crystal & theory & remark & energy of formation [eV atom⁻¹] \\
\hline
amorphous Hf35Al35Si30 oxynitride with 48% N & ML-r²SCAN+rVV10 & a learned potential made the glass & -2.34 \\
Ag₀.₇Si₀.₂₃Se₀.₀₇ glass & ML-r²SCAN+rVV10 & a learned potential made the glass & 0.16 \\
Nb₀.₅₅Pb₀.₄₅Ox glass & ML-r²SCAN+rVV10 & a learned potential made the glass & -2.39 \\
Si₀.₈₅N₀.₁Ga₀.₀₅ glass (2.272 g/cm3) & ML-r²SCAN+rVV10 & a learned potential made the glass & 0.10 \\
Fe₀.₆₁B₀.₂₁Co₀.₁₈ glass & ML-r²SCAN & a learned potential made the glass & 0.01 \\
Te₀.₅₃Ge₀.₃₄Sb₀.₁₃ glass & ML-r²SCAN+rVV10 & a learned potential made the glass & 0.06 \\
Se₀.₇₂Ge₀.₂₁As₀.₀₇ glass & ML-r²SCAN+rVV10 & a learned potential made the glass & -0.12 \\
Ti₀.₇B₀.₁₇Te₀.₁Ta₀.₀₃Ox glass & ML-r²SCAN+rVV10 & a learned potential made the glass & -2.93 \\
silicon-boron-nitrogen glass (28 at.% Si, 44 at.% B and 28 at.% N, 2.682 g/cm3) & ML-r²SCAN+rVV10 & a learned potential made the glass & -0.31 \\
Ga₀.₈₃Ta₀.₁₇ glass & ML-r²SCAN & a learned potential made the glass & 0.05 \\
tin gallium indium oxide glass (Ga/(Sn+Ga+In) = 0.28, In/(Sn+Ga+In) = 0.17) & ML-r²SCAN+rVV10 & a learned potential made the glass & -1.82 \\
Se₀.₆₂In₀.₁₉Te₀.₁S₀.₀₉ glass & ML-r²SCAN+rVV10 & a learned potential made the glass & -0.21 \\
amorphous Ta85Sc15 oxide & ML-r²SCAN+rVV10 & a learned potential made the glass & -3.13 \\
Ta₀.₇₁Al₀.₂₉Ox glass & ML-r²SCAN+rVV10 & a learned potential made the glass & -3.06 \\
Se₀.₇₆Sb₀.₁₆Ag₀.₀₈ glass & ML-r²SCAN+rVV10 & a learned potential made the glass & 0.00 \\
Ta₀.₅₇Ge₀.₁₇Sb₀.₁₅Si₀.₁₁ glass & ML-r²SCAN+rVV10 & a learned potential made the glass & -0.08 \\
amorphous Fe56Si29Y15 oxide & ML-r²SCAN+rVV10 & a learned potential made the glass & -2.71 \\
Se₀.₇₁Ba₀.₂As₀.₀₉ glass & ML-r²SCAN+rVV10 & a learned potential made the glass & -0.58 \\
Se₀.₃₉Ge₀.₃₂Hf₀.₂₉ glass & ML-r²SCAN+rVV10 & a learned potential made the glass & -0.77 \\
Se₀.₇₆Ge₀.₁₃In₀.₀₇Sb₀.₀₄ glass & ML-r²SCAN+rVV10 & a learned potential made the glass & -0.16 \\
Co₀.₅₉Fe₀.₂₄B₀.₁₇ glass & ML-r²SCAN & a learned potential made the glass & 0.03 \\
amorphous Ga18Mg23Se49Te10 & ML-r²SCAN+rVV10 & a learned potential made the glass & -0.79 \\
Ni₀.₅₉P₀.₃₅Fe₀.₀₆ glass & ML-r²SCAN & a learned potential made the glass & -0.36 \\
ZrSiOx glass (Zr:Si = 66:34) & ML-r²SCAN+rVV10 & a learned potential made the glass & -3.40 \\